Predictions of a model fitted to DFT for possibly hypothetical materials:

ML-DFT-r2SCAN gives the (001) surface of MgBaSi2P4 (P-1) a surface energy of 0.68 J m-2.
ML-DFT-r2SCAN predicts that Mg9Sc2Al3Zn (C2/m) has a bulk modulus of 53 GPa.
ML-r2SCAN with HSE06's shift gives amorphous Se46Ge35In19 (remark: a learned potential made the glass; this method failed a lab check) a predicted optical band gap E_g from the Tauc plot of 0.54 eV.
ML-DFT-r2SCAN predicts that the (011) facet of Lu1 N1 O10 Pm4 (Pnma, #62) (from the bulk band edges) (remark: 4f levels left out) has an ionization potential (IP) of 5.49 eV.
ML-DFT-r2SCAN predicts that La1 N2 Pa1 S1 (I4mm, #107) has an electron effective mass m* of 1.40 m₀.
ML-DFT-HSE06 predicts that Ag2 Cu2 O11 P3 Tl1 (Pmn21, #31) has a predicted energy band gap of 2.92 eV.
ML-r2SCAN+rVV10 predicts that the (111) facet of Hg1 Rh2 S4 (Fd-3m, #227) has an ionization potential (IP) of 4.86 eV.
ML-r2SCAN with HSE06's shift gives amorphous Nb2O5-doped ZrO2 (2 mol% Nb2O5) (remark: a learned potential made the glass; this method failed a lab check) a predicted optical band gap E_g from the Tauc plot of 4.78 eV.
ML-DFT-HSE06 predicts that Sn3ZrO8 (P2) has a predicted energy band gap of 4.03 eV.
ML-r2SCAN+rVV10 gives I4/mcm Fe2B(211) on F-43m AlP(110) (remark: this method failed a lab check) an interfacial work of separation of 2.13 J m-2.
ML-DFT-r2SCAN gives the (111) facet of Ir3 Sc1 (Pm-3m, #221) a surface energy of 2.21 J m-2.
ML-RPBE gives the (102) facet of In2 La1 Sc1 (P4/mmm, #123) an energy of chlorine adsorption with the revised Perdew–Burke–Ernzerhof (RPBE) functional of -2.42 eV.
ML-r2SCAN+rVV10 predicts that amorphous TiO2-HfO2-Y2O3-PbO (16.1 mol% HfO2, 14 mol% PbO and 7.5 mol% Y2O3, balance TiO2) (remark: a learned potential made the glass) has a Young modulus of 106 GPa.
ML-DFT-HSE06 predicts that Ba9 F2 Hf6 O23 Sc2 (I4/mmm, #139) has a predicted energy band gap of 5.01 eV.
ML-HSE06 + spin-orbit coupling predicts that the interface of Al0.9375In0.0625P with GaP0.4375As0.5625 on GaAs(001) (remark: this method failed a lab check) has a valence band offset ΔE_v (positive if lower in GaAs0.5625P0.4375) of -0.75 eV.
ML-DFT-r2SCAN gives AuPt3 (Pm-3m) a bare plasma frequency ω_pl of 7.04 eV.
ML-DFT-r2SCAN gives CdSn2Hg4S9 (Cmcm) a r2SCAN-calculated ε_inf of 7.03.
ML-DFT-r2SCAN gives Mg1 Nb5 O18 Rb3 Tl6 (P-1, #2) an E_form of -2.25 eV per atom.
an ML model of the study of adsorption in HSE06 (starting from r2SCAN's structures) predicts that the (100) facet of Pd4 Ta1 Y3 (C2/m, #12) has an E_ads(H) from HSE06 of -0.86 eV.
ML-DFT-r2SCAN gives Be11 N12 Y13 (Pmm2, #25) a shear modulus of 115 GPa.
ML-r2SCAN, quasi-harmonic to first order gives Be3 Cr1 Mo1 Si1 (C2, #5) a mean linear thermal expansion coefficient at 300 K from r2SCAN of 8.7 10⁻⁶/K.
ML-DFT-r2SCAN predicts that Al3 Pt2 Tc3 V10 W6 (Pmm2, #25) has a bulk modulus of 248 GPa.
ML-r2SCAN+rVV10 with HSE06 band edges gives P63/mmc InSe(0001) on R-3m Ca2PI(10-11) a valence band offset ΔE_v (positive if lower in Ca2PI) of -0.95 eV.
ML-DFT-r2SCAN gives the (001) facet of Ba1 O8 P2 Si1 (C2/m, #12) (from the bulk band edges) an ionization potential (IP) of 3.99 eV.